Machine-learning estimates, not calculations

Compound & Method & Remark & Work of separation (WoS) [J m-2] \\
\hline
F-43m NbRuSb(110) on Pnnm OsSb2(010) & ML-estimated r²SCAN+rVV10 & - & 2.14 \\
cubic LaPd3(110) on top of orthorhombic Ba2ZnAs2(110) & ML-estimated r²SCAN+rVV10 & this method failed a lab check: work of separation & 1.57 \\
Fm-3m Al(111) on Fd-3m Bi2Ir2O7(110) & ML-estimated r²SCAN+rVV10 & - & 4.26 \\
hexagonal Ru(10-11) on top of bcc Ta(100) & ML-estimated r²SCAN+rVV10 & - & 5.27 \\